compound, symmetry, case, functional, remark, result
MnNiIrAl, #119, -, ML-DFT-r2SCAN, -, modulus of elasticity in shear 93 GPa
amorphous Ti0.8Hf0.2O2 on monolayer MoS2, -, -, ML-r²SCAN with hybrid band edges, a learned potential made the glass; this method failed a lab check, conduction band offset (Ti0.8Hf0.2O2 minus MoS2) 0.64 eV
Ti4Re3Al5, C2221, (100) surface, ML-DFT-r2SCAN, -, electron work function 4.25 eV
C5H3ClCuPO(10-1), #14, -, ML-r²SCAN+rVV10, -, surface energy σ 0.13 J/m2